Learned estimates of DFT results for materials that may not exist

Formula & Symmetry & Case & Theory & Remark & Result \\
\hline
Ba2IrO4 & P-62m, hexagonal & neutral missing oxygen atom, O-rich limit & ML-r2SCAN meta-GGA & - & E_form 3.20 eV \\
amorphous In61Sn39 & - & - & ML-r2SCAN meta-GGA & a learned potential made the glass; the modulus is about 15% above a fully relaxed glass's & E-modulus 38.2 GPa \\
ZrTe3(001)/HfS2(0001) & - & - & ML-r2SCAN+rVV10 with HSE06 band edges & this method failed a lab check & Schottky barrier to the conduction band 0.38 eV \\
PbHg2S3 & Cmcm, orthorhombic & (010) slab, from the bulk band edges & ML-r2SCAN+rVV10 & - & VBM depth below vacuum 5.75 eV \\
HfSiS–monolayer MoSSe (Se side down) interface & - & - & ML-r2SCAN+rVV10 with HSE06 band edges & this method failed a lab check & Schottky barrier to the conduction band 1.17 eV \\
amorphous S64As29Te7 & - & - & ML-r2SCAN+rVV10 & a learned potential made the glass & E-modulus 13.7 GPa \\
Os(0001)/AlF3(01−12) stack & - & - & ML-r2SCAN+rVV10 & this method failed a lab check & separation work 0.46 J/m2 \\
Ba2ZrAg2PbS7 & P2_12_12_1, orthorhombic & - & ML-r2SCAN meta-GGA & - & static εr 19.8 \\